hexagonal Ce2Ho6In3NiAu8 in #187 by ML-r²SCAN => shear modulus 31.2 GPa
HfO2(110) (Pca2_1) with a Nb2AlC(0001) (P6_3/mmc) overlayer, coincidence cell 3 by ML-r2SCAN+rVV10 with HSE06 band edges (remark: this method failed a lab check) => φ_Bn 1.62 eV
BeCu on ZnO(000-1) by ML-r²SCAN => interfacial energy -2.57 J m⁻²
Ga10O14S in C2/m, O migration by the interstitial mechanism, path: the easiest by ML-r2SCAN on a learned potential's paths => activation energy for migration 0.88 eV
rhombohedral Cd5SeS4 in #160, terbium-for-cadmium substitution, optimal growth conditions for forming the defect by ML-r2SCAN+rVV10 with HSE06 band edges (remark: further charges may be stable) => energy of defect formation with the Fermi level at the gap centre 0.48 eV
CaHfO3/SrZrO3 on SrSnO3(001) by an ML model of a dielectric-dependent hybrid with spin–orbit coupling (remark: this method failed a lab check) => conduction-band offset (SrZrO3 minus CaHfO3) -0.80 eV
monoclinic barium palladium oxide (Ba8Pd8O21) in #6 by ML-HSE06 => predicted band gap E_g 2.02 eV
glassy Se37Hf36Te27 by ML-r²SCAN (remark: a learned potential made the glass) => static dielectric constant ε_0 19.6
orthorhombic Cs6TlCd7Ga8Sb25 in #33 by ML-r²SCAN => hole effective mass 0.58 mₑ
orthorhombic potassium rhenium oxide (KReO4) in #62 by ML-r²SCAN => high-frequency dielectric constant ε_∞ 2.60
FeTiPO6 in P42nm, (100) surface, from the bulk band edges by ML-r2SCAN+U => ionization potential 8.32 eV
amorphous Te64Zn23Hf13 oxide by ML-r2SCAN+rVV10 (remark: a learned potential made the glass) => elastic modulus 54 GPa
Ca4Ir7As6 in Im-3m, (411) surface by ML-r²SCAN => surface formation energy 1.14 J m⁻²
ordered inverse spinel Zn2TiO4, neutral titanium monovacancy, Ti-rich by ML-r²SCAN => formation energy E_f 13.89 eV
Si(001)/YSb interface, with segregated Sr by ML-r2SCAN with HSE06 band edges (remark: this method failed a lab check) => φ_Bn 0.32 eV
crystalline Hf3Tl on amorphous ZrO2 with 2 O/nm² between them by ML-r²SCAN (remark: a learned potential made the glass) => work of separation W_sep without relaxation 4.16 J m⁻²